# Machine-learning estimates for possibly hypothetical materials

ML-r²SCAN with HSE06 band edges predicts that a selenium dopant on a phosphorus site in InGa₃P₄ [P4̄3m] (defect formation energy minimized over growth conditions) (remark: further charges may be stable) has a defect formation energy with E_F halfway between the VBM and CBM of 0.40 eV.
ML-r²SCAN with HSE06 band edges predicts that an iridium dopant on a titanium site in aluminium titanate (Al₂TiO₅) [R3̄c] (defect formation energy minimized over growth conditions) (remark: further charges may be stable) has a defect formation energy with E_F halfway between the VBM and CBM of 0.83 eV.
an ML model of the study of a defect (r²SCAN, against HSE06's band edges) predicts that an interstitial copper atom in yttrium oxyfluoride (YOF) [R3̄m] (remark: further charges may be stable) has an E_form (mid-gap Fermi level, growth conditions favoring the defect) of 3.14 eV.
ML-r²SCAN with HSE06 band edges gives a vanadium dopant on a scandium site in Sc₂AlN₃ [Cmmm] (defect formation energy minimized over growth conditions) (remark: further charges may be stable) a defect formation energy with E_F halfway between the VBM and CBM of 0.29 eV.
ML-r²SCAN with HSE06 band edges predicts that interstitial Y in Y5Ru2O12 [C2/m] (in the growth that favours it most) (remark: further charges may be stable) has a defect formation energy with E_F halfway between the VBM and CBM of 4.03 eV.
ML-r²SCAN with HSE06 band edges predicts that Mn on Be's site in MnBe3S4 [P-43m] (in the growth that favours it most) (remark: further charges may be stable) has a defect formation energy with E_F halfway between the VBM and CBM of 0.04 eV.
ML-r²SCAN with HSE06 band edges predicts that a vacant oxygen site in SrLaScO₄ [Cmc2₁] (defect formation energy minimized over growth conditions) (remark: further charges may be stable) has a defect formation energy with E_F halfway between the VBM and CBM of -1.68 eV.
ML-r²SCAN with HSE06 band edges predicts that a vacant calcium site in β-calcium tetraborate (defect formation energy minimized over growth conditions) (remark: further charges may be stable) has a defect formation energy with E_F halfway between the VBM and CBM of -1.20 eV.
an ML model of the study of a defect (r²SCAN+rVV10, against HSE06's band edges) predicts that an interstitial carbon atom in NaIrS₂ [R3̄m] (remark: further charges may be stable) has an E_form (mid-gap Fermi level, growth conditions favoring the defect) of 4.19 eV.
ML-r²SCAN with HSE06 band edges predicts that a manganese interstitial in manganese orthogermanate (Mn₂GeO₄) [Fd3̄m] (defect formation energy minimized over growth conditions) (remark: further charges may be stable) has a defect formation energy with E_F halfway between the VBM and CBM of 3.27 eV.
an ML model of the study of a defect (r²SCAN, against HSE06's band edges, with one trapped carrier's self-interaction removed) gives a magnesium dopant on an indium site in orthorhombic AIS (remark: further charges may be stable) an E_form (mid-gap Fermi level, growth conditions favoring the defect) of 0.49 eV.
ML-r²SCAN+rVV10 with HSE06 band edges predicts that Fe on Mg's site in MgHg2S3 [Cmc21] (in the growth that favours it most) (remark: further charges may be stable) has a defect formation energy with E_F halfway between the VBM and CBM of -0.14 eV.